Estimates for ideal, clean interfaces

P63/mmc WB2(10-12)/Pm-3m Ti3InN(100) stack
functional: ML-predicted r²SCAN+rVV10
work of separation: 4.45 J/m²

Pt3Sn(111)/NbC(110) (rock salt type) interface
functional: ML-predicted r²SCAN+rVV10
remark: this method has passed no lab check, and failed one on pairs that react
work of separation: 3.83 J/m²

R-3m MoB2(10-14)/Fm-3m LaMg3(100) stack
functional: ML-predicted r²SCAN+rVV10
work of separation: 2.55 J/m²

P63/mmc Tc(0001)/I4122 CdAs2(110) stack
functional: ML-predicted r²SCAN+rVV10
remark: this method failed a lab check: work of separation
work of separation: 2.53 J/m²

P21/m ZrTe3(001)/Cmcm LaRh(010) stack
functional: ML-predicted r²SCAN+rVV10
work of separation: 1.55 J/m²

Ba(110)/SrMoO3(110) (cubic perovskite type) interface
functional: ML-predicted r²SCAN+rVV10
remark: this method has passed no lab check, and failed one on pairs that react
work of separation: 1.45 J/m²

P4/mmm CuAu(110)/P63/mcm Sc5Si3(0001) stack
functional: ML-predicted r²SCAN+rVV10
work of separation: 3.28 J/m²

P42/n Hf3Ge(110)/Pnnm RuAs2(010) stack
functional: ML-predicted r²SCAN+rVV10
remark: this method failed a lab check: work of separation
work of separation: 3.68 J/m²